Surrogate-model predictions

Formula  System  Functional  Binding energy (positive if they attract) (P_Hf(+1) + Y_Hf(+1) → P_Hf–Y_Hf(+2)) [eV]
monoclinic HfO2  yttrium–phosphorus complex (Y_Hf–P_Hf)  ML-predicted HSE06 hybrid DFT  0.7